Ra2Sb2O7 (No. 227) by ML-r²SCAN+U -> zero point energy 58 meV/atom
Sb2Te3 (No. 11) by ML-r²SCAN+rVV10 -> zero point energy 16 meV/atom
ScV4C4 (No. 62) by ML-r2SCAN meta-GGA -> zero point energy 79 meV/atom
Ba3InTiIrO9 (P63mc) by ML-r2SCAN meta-GGA -> zero point energy 54 meV/atom
La3GeTe2 (No. 70) by ML-r2SCAN meta-GGA -> zero point energy 19 meV/atom
AlTeBr (No. 58) by ML-r²SCAN+rVV10 -> zero point energy 31 meV/atom
Ba3BeF8 (I4/mmm) by ML-r2SCAN meta-GGA -> zero point energy 46 meV/atom
NiAs-type BeSe by ML-r2SCAN meta-GGA -> zero point energy 43 meV/atom